Surrogate-model predictions

surrogate r²SCAN+rVV10 gives a film of YIr₂(111) on ThTe(111) an ideal work of separation of 4.6 J m-2.
surrogate r²SCAN+rVV10 predicts that Pm-3m LaB6(111) on P-3m1 HfTe2(0001) has an ideal work of separation of 0.5 J m-2.
surrogate r²SCAN+rVV10 predicts that I-42d CuInSe2(101) on Fm-3m Na2Te(110) has an ideal work of separation of 0.6 J m-2.
surrogate r²SCAN+rVV10 gives a film of Ta(110) on ErSb(100) an ideal work of separation of 2.5 J m-2.
surrogate r²SCAN+rVV10 predicts that a film of Ti₃AlN(100) on LaCuOS(001) (remark: this method failed a lab check: work of separation) has an ideal work of separation of 2.9 J m-2.
surrogate r²SCAN+rVV10 gives a film of CuAl₂(101) on Sc₅Ge₃(0001) an ideal work of separation of 2.7 J m-2.
surrogate r²SCAN+rVV10 gives a film of bcc W(111) on Ag₃Sn(001) an ideal work of separation of 3.1 J m-2.
surrogate r²SCAN+rVV10 gives a film of TmTl(110) on Mo₂C(010) an ideal work of separation of 3.4 J m-2.
surrogate r²SCAN+rVV10 gives Pm-3m VTc(111) on I4/mmm La2BiO2(101) an ideal work of separation of 2.6 J m-2.
surrogate r²SCAN+rVV10 predicts that a film of BiNbO₄(100) on CaPdF₆(011̄2) has an ideal work of separation of 0.7 J m-2.
surrogate r²SCAN+rVV10 predicts that a film of Ca₃WO₆(010) on LaGaO₃(100) has an ideal work of separation of 2.7 J m-2.
surrogate r²SCAN+rVV10 predicts that a film of Nb₅B₆(010) on Ru(0001) has an ideal work of separation of 5.1 J m-2.
surrogate r²SCAN+rVV10 gives a film of FePt(001) on AgIn₅Se₈(001) (remark: this method failed a lab check: work of separation) an ideal work of separation of 2.2 J m-2.
surrogate r²SCAN+rVV10 predicts that a film of ScPd₃(111) on Rb₂Se(111) (remark: this method failed a lab check: work of separation) has an ideal work of separation of 0.9 J m-2.
surrogate r²SCAN+rVV10 gives a film of Cu₃Sn(100) on Ba₂PCl(0001) (remark: this method failed a lab check: work of separation) an ideal work of separation of 0.5 J m-2.
surrogate r²SCAN+rVV10 gives P-31c Ti3O(10-10) on P63/mmc Na3Sb(0001) (remark: this method failed a lab check: work of separation) an ideal work of separation of 1.1 J m-2.